## cubic caesium potassium antimonide, molybdenum-on-antimony substitution
ML-DD-RSH-CAM results
remark: further charges may be stable
donor level (+/0) above E_v: 1.2 eV

## BiMg₂InN₄ (space group #31), vacancy on the nitrogen sublattice
ML-r2SCAN with HSE06 band edges results
remark: further charges may be stable
donor level (+/0) above E_v: 1.5 eV

## PrSmAl₂O₆ (space group #155), vacancy on the aluminum sublattice
ML-r2SCAN with HSE06 band edges results
remark: further charges may be stable; 4f levels left out
donor level (+/0) above E_v: 1.0 eV

## Ru₃Al₂Ge₃ (space group #2), ruthenium self-interstitial
ML-DFT-HSE06 results
remark: further charges may be stable
donor level (+/0) above E_v: 0.1 eV

## Ba2ZnMoO6 (space group Fm-3m), interstitial H
ML-r2SCAN with HSE06 band edges results
remark: further charges may be stable
donor level (+/0) above E_v: 3.1 eV

## rhodium diarsenide (RhAs₂) (space group #14), vacancy on the arsenic sublattice
ML-DD-RSH-CAM results
remark: further charges may be stable
donor level (+/0) above E_v: 0.2 eV

## Ba₄Ge₃O₁₀ (space group #139), barium self-interstitial
ML-DFT-HSE06 results
remark: further charges may be stable
donor level (+/0) above E_v: 2.5 eV

## Pb₂ScUS₆ (space group #14), strontium-on-scandium substitution
ML-r2SCAN with HSE06 band edges results
remark: further charges may be stable
donor level (+/0) above E_v: 0.2 eV